Estimated by a model fitted to DFT

With ML-estimated HSE06, we obtain for a C_Al substitution paired with a Cd_Al substitution in α-Al2O3 [R-3c] (remark: shallow levels aren't counted) a thermodynamic charge transition level (-1/-2) from the valence band of 5.39 eV.